{"compound": "ordered Cs₀.₅Li₀.₅P₄N₇", "space_group": "#2", "system": "300 K", "method": "ML-r2SCAN", "lattice component of thermal diffusivity [mm²/s]": 5.7}
{"compound": "radium lanthanum phosphide Ra₃LaP₃", "space_group": "#198", "system": "300 K", "method": "ML-r2SCAN+rVV10", "lattice component of thermal diffusivity [mm²/s]": 0.98}
{"compound": "Ba₂Cd₂Ga₂S₇O₈", "space_group": "#12", "system": "300 K", "method": "ML-r2SCAN", "lattice component of thermal diffusivity [mm²/s]": 0.56}
{"compound": "rubidium bismuth oxide RbBiO₂", "space_group": "#15", "system": "300 K", "method": "ML-r2SCAN", "lattice component of thermal diffusivity [mm²/s]": 1.18}